{"formula": "AuInS", "sg": "P21/c", "case": "S_In center, at the chemical potential limit most favorable to the defect", "xc": "ML-r2SCAN+rVV10 with HSE06 band edges", "remark": "further charges may be stable", "formation energy with Fermi level in mid gap [eV]": 2.4}